monolayer SnO on Cu(100); ML-r2SCAN+rVV10; unrelaxed work of separation W_sep 1.24 J m⁻²
SnSe2 monolayer/PtTe2; ML-r2SCAN+rVV10; unrelaxed work of separation W_sep 0.31 J m⁻²